orthorhombic Y3Pd9Al2 (Immm) by ML-r²SCAN → B0 130 GPa
1L-GeS contacted by RuO2(110) by ML-r2SCAN+rVV10 with HSE06 band edges (remark: this method failed a lab check) → Schottky barrier Φn 1.5 eV
monoclinic C7H9CuIN (C2/c) by ML-r2SCAN+rVV10 → estimated E_gap 1.9 eV
monoclinic Cu2HgGeTe2O2(1 1 -1) (C2) by ML-r2SCAN+rVV10 → surface energy per unit area 0.4 J/m²
tetragonal Ni5ZnSb(1 1 1) (P4/mmm) by ML-r²SCAN → electron work function 4.6 eV
a-NbSiTeS (atomic ratio Nb:Si:Te:S = 22:26:27:25) by ML-r2SCAN+rVV10 (remark: a learned potential made the glass) → mass density 4.2 g/cm^3
monoclinic La2Ti5O13 (P2_1) by ML-r²SCAN → low-frequency dielectric constant 51
SrxCa1−xSnO3 (x = 0.5)/SrSnxTi1−xO3 (x = 0.5) heterojunction on a (001) SrTiO3 substrate by an ML model of a dielectric-dependent hybrid with spin–orbit coupling (remark: this method failed a lab check) → VBM of the first layer relative to the second layer -0.4 eV